Surrogate-model predictions for known or invented materials (not first-principles results):

ML-r2SCAN gives monoclinic YAsF8 in P21/m an electronic permittivity of 2.15.

ML-r²SCAN and r²SCAN+rVV10 gives monoclinic Sn3Ge5S12 in P21 an electronic permittivity of 6.85.

ML-HSE06 gives tetragonal Cd2MgCu2HgO6 in P4/mmm an electronic permittivity of 4.88.

ML-r2SCAN gives Ba5Ca5Zr4N12 in P2 an electronic permittivity of 6.08.

ML-r2SCAN predicts that LiScTiO4 in P4122 has an electronic permittivity by r2SCAN of 4.23.

ML-r²SCAN and PBEsol+U gives breathing pyrochlore CuGaCr4S8 an electronic permittivity of 10.9.

ML-HSE06 gives monoclinic LaSc3(BrO3)4 in C2/m an electronic permittivity of 3.62.

ML-HSE06 gives triclinic Y8Sc7InO24 in P-1 an electronic permittivity of 4.01.

ML-r²SCAN and r²SCAN+rVV10 gives monoclinic Sr3Si2O5(OH)4 in P21 an electronic permittivity of 2.70.

ML-r2SCAN predicts that Mg6N3At2H in P-3m1 has an electronic permittivity by r2SCAN of 6.02.

ML-r2SCAN predicts that RbCu2Sb3Te4Ir2S6 in P1 has an electronic permittivity of 12.8.

ML-r2SCAN gives tetragonal YHfOF5 in I4mm an electronic permittivity by r2SCAN of 2.33.

ML-HSE06 predicts that orthorhombic Rb2NO3F in Pnma has an electronic permittivity of 2.12.

ML-r²SCAN+U and HSE06 predicts that trigonal Tl2Ni2GeO7 in P3 has an electronic permittivity of 4.90.

ML-r²SCAN+U and HSE06 predicts that SrMg3Ti2O8 in P21/m has an electronic permittivity of 3.24.

ML-r²SCAN+U and HSE06 predicts that monoclinic Mn4W2O9 in Cc has an electronic permittivity of 5.27.

ML-HSE06 predicts that orthorhombic KTlNpSe3 in Cmcm has an electronic permittivity of 6.36.

ML-HSE06 gives monoclinic PbNb2O6 in C2/m an electronic permittivity of 4.71.

ML-HSE06 predicts that I3PtH5 in Pmma has an electronic permittivity of 4.32.

ML-r2SCAN gives rhombohedral AlSi3BiTe3S3 in R3m an electronic permittivity of 10.6.

ML-r²SCAN+U+rVV10 and HSE06 gives monoclinic CrH2Ta3O10·2H2O in P2/c an electronic permittivity of 3.56.

ML-r2SCAN predicts that monoclinic NdLu7Si4Hg4O24 in Cc has an electronic permittivity by r2SCAN of 4.01.

ML-HSE06 gives CrSbS3 in P21/m an electronic permittivity of 10.0.

ML-HSE06 predicts that orthorhombic K2Li3FeO4 in Pnnm has an electronic permittivity of 3.00.

ML-r2SCAN predicts that TiPoMo6S10 in P1 has an electronic permittivity by r2SCAN of 15.9.

ML-r2SCAN predicts that Li2Se in I41md has an electronic permittivity of 4.03.

ML-r2SCAN predicts that orthorhombic MgAl2As2Te in Cmc21 has an electronic permittivity of 7.20.

ML-r2SCAN predicts that trigonal KAg3S2 in P-3m1 has an electronic permittivity by r2SCAN of 5.21.

ML-r2SCAN gives orthorhombic BaMgSF12 in Cmc21 an electronic permittivity by r2SCAN of 2.07.

ML-r²SCAN and r²SCAN+rVV10 predicts that tetragonal Rb2MgCl4 in I-42m has an electronic permittivity of 2.38.

ML-r2SCAN gives Fe2SBr2 in Cmc21 an electronic permittivity of 5.40.

ML-r2SCAN predicts that rhombohedral Sr3LaInO6 in R-3c has an electronic permittivity of 3.90.